- Co4 Ge1 Si7 in Cmc2$_1$: ML-DFT-r2SCAN bulk modulus 185 GPa
- C6 W2 Zr9 in P$\bar{3}$1m: ML-DFT-r2SCAN bulk modulus 171 GPa
- AgYMnO4 in Pm: ML-DFT-r2SCAN bulk modulus 147 GPa
- Nb12Ga18Po2Se14S11 in P4/mmm: ML-r2SCAN+D4 bulk modulus 49 GPa
- AgBiTeSe in F-43m: ML-r2SCAN+rVV10 bulk modulus 60 GPa
- As10 Ba1 Ni8 Sr2 in Pm$\bar{3}$: ML-DFT-PBEsol bulk modulus 99 GPa
- NbV5Ga2 in Pbam: ML-DFT-r2SCAN bulk modulus 145 GPa
- Al1 Co1 Ge2 in Cmcm: ML-DFT-r2SCAN bulk modulus 126 GPa
- Au1 Pt3 V2 in Pmm2: ML-DFT-r2SCAN bulk modulus 213 GPa
- O1 Sc2 Ti2 in Fd$\bar{3}$m: ML-r2SCAN+rVV10 bulk modulus 106 GPa
- As3 La6 Ni14 Rh9 V2 in Cm: ML-DFT-r2SCAN bulk modulus 147 GPa
- Ag2 Ge1 S2 Te1 in Cmc2$_1$: ML-r2SCAN+rVV10 bulk modulus 53 GPa